| compound | space group | theory | static dielectric constant κ |
|---|---|---|---|
| HoKSe2 | R-3m, No. 166 | ML-r2SCAN and r2SCAN+rVV10 | 11.2 |
| CdInPS | R3m | ML-r2SCAN and r2SCAN+rVV10 | 10.7 |
| Ba2Fe2Ge4O13 | C2/m, No. 12 | ML-r2SCAN+U and HSE06 | 10.7 |
| Br5CdKSr | Cmc21, No. 36 | ML-r2SCAN+rVV10 | 6.9 |
| H3O6P2Rb | P-1, No. 2 | ML-r2SCAN | 5.63 |
| Zn2Sn3PdI3F9 | Cmce | ML-r2SCAN | 16.6 |
| B6ClO10Rb3 | Pbca, No. 61 | ML-r2SCANh | 5.46 |
| VH9C7N4O2 | C2/c, No. 15 | ML-r2SCAN | 4.38 |
| C9H12INO3 | P21, No. 4 | ML-r2SCAN, with HSE06's ε∞ | 4.07 |
| C14H8CuF4N4O4 | P-1, No. 2 | ML-r2SCAN+rVV10 and HSE06 | 3.86 |
| NiO8Pu2 | C2/m, No. 12 | ML-r2SCAN | 14.4 |
| IO3Rb | Pmn21, No. 31 | ML-r2SCAN | 7.3 |
| BiBrTe | R3m, No. 160 | ML-HSE06+D3 | 22.5 |
| CuMgO2 | Cmcm, No. 63 | ML-r2SCAN and HSE06 | 10.5 |
| GeMn2Ni3O8 | R3m, No. 160 | ML-r2SCAN+U and PBEsol+U | 12.8 |
| AgAlMg2Te4 | I-42m, No. 121 | ML-HSEsol | 7.9 |
| LaO14Sc3Ti4 | P3, No. 143 | ML-HSE06 | 57.3 |
| Ca2Cu2Gd2S6Sc2Se3 | P-1, No. 2 | ML-r2SCAN and r2SCAN+rVV10 | 17.2 |
| Li2O7Se2 | Pnma, No. 62 | ML-r2SCAN and HSE06 | 6.9 |
| ordered Si0.5Sn0.125Ge0.375 | P-43m, No. 215 | ML-r2SCANh | 13.3 |
| Bi24RuS48Sb7 | P1, No. 1 | ML-r2SCAN and r2SCAN+rVV10 | 40.5 |
| HoMg2O6Ta | P4/ncc, No. 130 | ML-r2SCANh | 20.1 |
| Ca9Co3GaO18Rh2 | P-1, No. 2 | ML-r2SCAN+U and HSE06 | 18.5 |
| Ge2TeBr2 | R-3m | ML-r2SCAN | 92 |